Estimates, from a fitted model

For each compound: ML-estimated polycrystalline bulk modulus [GPa]; ML-estimated formation enthalpy [eV atom⁻¹]
Ba2Al0.2Ga0.8MnO5.5: 111, -2.7
Cu3 Fe3 Ga4 Hg2 Se14: 49.0, -0.48
Bi3 La5 O12: 70, -2.8
Ca0.98Co0.02O2H2: 33.2, -2.0
Cu0.04Ba0.96TiO3: 123, -3.4
Ca1 Fe1 S2: 59, -1.4
Al4 V1: 107, -0.20
O4 Rb1 Si1 Sr1: 64, -3.0